Surrogate-model predictions

formula, space group, system, theory, migration barrier [eV]
Nb, -, Ca–vacancy pair moving on the Nb sublattice, estimated DFT (r2SCAN), 1.19
BeO, P63mc, "Nb migration by the vacancy mechanism, wurtzite, on Be's site, paired with a vacancy of Be, charge +1", surrogate DFT (r2SCAN), 2.74
ZnTe, -, "interstitial As diffusion, charge state +3", surrogate DFT (r2SCAN), 1.05
monoclinic ZrO2, -, "interstitial Si diffusion, charge state 0", ML-hybrid DFT (HSE06), 2.28
zinc-blende BAs, -, "Hf–vacancy pair moving on the B sublattice, charge state 0", surrogate DFT (r2SCAN), 4.04
fluorite-type CoSi2, -, Sr–vacancy pair moving on the Co sublattice, surrogate DFT (r2SCAN), 3.09
ZnSe, -, "interstitial Sn diffusion, charge state 0", ML-estimated DFT (r2SCAN), 0.74
zircon-type ZrSiO4, -, "interstitial C diffusion, charge state +4", ML-predicted DFT (r2SCAN), 1.92
rutile SnO2, -, "interstitial Mo diffusion, charge state +2", ML-predicted DFT (r2SCAN), 1.29
orthorhombic YF3, -, "interstitial S diffusion, charge state +2", ML-hybrid DFT (HSE06), 1.29
InP, -, "interstitial Hf diffusion, charge state +1", ML-predicted DFT (r2SCAN), 1.51
cuprite Cu2O, -, "interstitial W diffusion, charge state +1", estimated hybrid DFT (HSE06), 1.23
garnet Y3Al5O12, -, "interstitial Se diffusion, charge state 0", estimated hybrid DFT (HSE06), 0.8
hexagonal La2O3, -, "interstitial Pd diffusion, charge state +3", ML-estimated DFT (r2SCAN), 1.49
CdTe, -, "S–vacancy pair moving on the Te sublattice, charge state 0", estimated DFT (r2SCAN), 1.59
bulk 2H-WS2, -, "interstitial Mo diffusion, charge state 0", ML-DFT (r2SCAN), 1.25